Estimates, from a fitted model

For each compound: ML-estimated band gap [eV]; ML-estimated volume per atom [Å³]; ML-estimated Debye temperature [K]; ML-estimated enthalpy of formation [eV per atom]
In2SiPbS6 | 2.24 23.4 220 -0.73
Bi0.97S1.7Sb1.03Se1.3 (space group R-3m) | 0.86 25.9 190 -0.29
W0.85Mo0.15O3 | 2.68 13.88 380 -2.15
NdS2O10 | 5.82 15.14 270 -1.55
Mg0.97Zn0.03F2 | 11.89 10.80 610 -3.87
PrSb2BO8 | 3.41 12.76 410 -2.35
Mn3Nb2O8 | 2.70 11.61 460 -2.54
KTl3VSbO6 | 2.57 18.47 200 -1.56
ZnGa2SbSe5 | 2.03 25.8 220 -0.64
Mg0.12Ni0.88O | 3.87 9.20 620 -1.46
CsBa2Nb3S10 | 1.54 25.3 230 -1.50
orthorhombic RbCaBiS3 (space group Pbam) | 1.72 27.7 220 -1.32
rhombohedral K2NaGaF6 (space group R-3m) | 8.90 14.03 390 -3.13
Cd0.08In0.92AgO2 | 2.80 14.54 290 -1.23
Hg0.975Ni0.025S | 1.68 24.1 140 -0.25
HoAgSeO | 2.18 17.96 250 -2.12
Cs2SeI6 (space group Fm-3m) | 1.28 42.5 100 -0.77
Rb4Cu3As9Se17 | 1.27 27.5 170 -0.43
Y2Ge6Sb6Se3O15 | 2.33 18.78 270 -1.66
tetragonal Ca2La2SiO7 (space group P-42_1m) | 5.82 14.16 460 -3.59
CuAlBr3.76Cl0.24 | 4.22 29.0 150 -1.16
GeSe0.09S1.91 | 3.20 24.9 230 -0.44
Os0.05Zn0.95As | 0.92 19.77 290 -0.22
Bi0.58Dy0.42VO4 | 2.60 13.79 340 -2.45